Estimated by a model fitted to DFT

m-hafnia, V(Hf)–I(O) pair by estimated HSE06 hybrid DFT => pair binding energy ((I(O)–V(Hf))^{•} formed from I(O)^{•} + V(Hf)^{×}, positive means attraction) 5.57 eV
zinc-blende gallium phosphide, S(P)–Ge(Ga) pair by ML-predicted HSE06 hybrid DFT => pair binding energy ((Ge(Ga)–S(P))^{×} formed from Ge(Ga)^{•} + S(P)^{•} + 2 e⁻, positive means attraction) 0.23 eV